Estimated by a model fitted to DFT

When a Mn interstitial adjacent to a vanadium interstitial in diamond cubic silicon is calculated with ML-estimated HSE, the binding energy Eb ((Mn(i)-vanadium(i))^•• from Mn(i)^• + vanadium(i)^•, > 0 is attractive) is 0.64 eV. We ran estimated HSE on a Ge–In defect pair (Ge(C)–In(C)) in 4H-silicon carbide and found that its binding energy Eb ((Ge(C)-In(C))^• from Ge(C)^× + In(C)^•, > 0 is attractive) is 0.35 eV. We ran surrogate HSE on a Ba–vacancy defect pair (Ba(Al)–V(Al)) in sapphire (alumina) and found that its binding energy Eb (Fermi level in the middle of the gap, > 0 is attractive) is -0.3 eV. We ran estimated HSE on C on Zr's site next to Zr on O's site in monoclinic ZrO2 [P21/c] and found that its binding energy Eb ((C(Zr)-Zr(O))^•••••• from C(Zr)^× + Zr(O)^••••••, > 0 is attractive) is 3.18 eV. We ran ML-HSE on N on O's site next to interstitial Ni in β-Ga2O3 [C2/m] and found that its binding energy Eb (Fermi level at the conduction band minimum, > 0 is attractive) is 0.36 eV. When a Be–Cl defect pair (Be(i)–Cl(i)) in hexagonal gallium nitride is calculated with surrogate HSE, the binding energy Eb ((Be(i)-Cl(i))^••• from Be(i)^•• + Cl(i)^•, > 0 is attractive) is -0.51 eV. When a Li–Cu defect pair (Li(Hf)–Cu(i)) in monoclinic hafnium oxide is calculated with ML-estimated HSE, the binding energy Eb ((Li(Hf)-Cu(i))^× from Li(Hf)′′ + Cu(i)^••, > 0 is attractive) is 2.95 eV. We ran estimated HSE on a Be–Fe defect pair (Be(In)–Fe(In)) in bixbyite indium oxide [Ia-3] and found that its binding energy Eb (Fermi level at the conduction band minimum, > 0 is attractive) is -0.09 eV. We ran ML-HSE on Nb on Al's site next to Y on Al's site in wurtzite AlN [P63mc] and found that its binding energy Eb ((Nb(Al)-Y(Al))^• from Nb(Al)^• + Y(Al)^×, > 0 is attractive) is 0.23 eV.